Surrogate-model predictions

| Compound | Method | Remark | Work of separation [J/m²] |
|---|---|---|---|
| Pnma Cr3C(001) on Pm-3m YAg(100) | ML-predicted r2SCAN+rVV10 | - | 3.58 |
| cubic NiAl(110) covered by cubic MgAu(110) | ML-predicted r2SCAN+rVV10 | - | 2.38 |
| tetragonal AgAlS₂(101) covered by 3C-Ag(100) | ML-predicted r2SCAN+rVV10 | this method failed a lab check: work of separation | 1.2 |
| P-AuBr(001) covered by cubic RbCl(100) | ML-predicted r2SCAN+rVV10 | - | 0.16 |
| Im-3m Cs(110) on Fm-3m ZrB12(100) | ML-predicted r2SCAN+rVV10 | - | 1.26 |
| trigonal BaSb₂O₆(10-11) covered by rhombohedral Ti₂O₃(0001) | ML-predicted r2SCAN+rVV10 | this method failed a lab check: work of separation | 2.81 |
| ReO3-type ScF₃(100) covered by hexagonal WC(10-10) | ML-predicted r2SCAN+rVV10 | this method failed a lab check: work of separation | 0.45 |
| cubic BaS(100) covered by monoclinic CuAl(001) | ML-predicted r2SCAN+rVV10 | this method failed a lab check: work of separation | 1.01 |
| cubic CaS(100) covered by face-centered cubic Pt(110) | ML-predicted r2SCAN+rVV10 | this method failed a lab check: work of separation | 2.16 |
| orthorhombic AlGaN₂(010) [wurtzite (10-10)] covered by β-Ta₂N(0001) | ML-predicted r2SCAN+rVV10 | this method failed a lab check: work of separation | 4.22 |
| rhombohedral B(10-11) covered by cubic MgS(100) | ML-predicted r2SCAN+rVV10 | - | 1.37 |
| cubic Ir(111) covered by face-centered cubic Al(110) | ML-predicted r2SCAN+rVV10 | - | 4.57 |
| trigonal Mg₃Sb₂(10-11) covered by cubic LaS(100) | ML-predicted r2SCAN+rVV10 | this method failed a lab check: work of separation | 0.89 |
| tetragonal Mo₂N(101) covered by cubic RuAl(110) | ML-predicted r2SCAN+rVV10 | - | 4.75 |
| cubic SnF₃(100) covered by cubic InAs(110) | ML-predicted r2SCAN+rVV10 | - | 0.48 |
| tetragonal Mo₂N(100) covered by tetragonal W₂B(211) | ML-predicted r2SCAN+rVV10 | - | 4.33 |
| body-centered cubic Nb(110) covered by cubic AuZn(110) | ML-predicted r2SCAN+rVV10 | - | 3.52 |
| tetragonal CsAgO(100) covered by tetragonal Pt₂Si(100) | ML-predicted r2SCAN+rVV10 | this method failed a lab check: work of separation | 1.36 |
| P-3m1 SrMg2Bi2(0001) on P-62m CaAgP(10-10) | ML-predicted r2SCAN+rVV10 | - | 1.32 |
| orthorhombic perovskite NdRhO₃(001) covered by cubic MgAg(110) | ML-predicted r2SCAN+rVV10 | this method failed a lab check: work of separation | 2.6 |
| orthorhombic Ru₂Si(010) covered by hexagonal Ta₂AlC(0001) | ML-predicted r2SCAN+rVV10 | - | 5.89 |
| cubic TiN(100) covered by orthorhombic ZrGe₂(001) | ML-predicted r2SCAN+rVV10 | - | 1.45 |
| CaF2-type NiSi₂(110) covered by monoclinic Ir₄Si₅(001) | ML-predicted r2SCAN+rVV10 | - | 2.49 |
| inverse perovskite Ti₃InN(110) covered by tetragonal Nb₄O₅(100) | ML-predicted r2SCAN+rVV10 | - | 3.74 |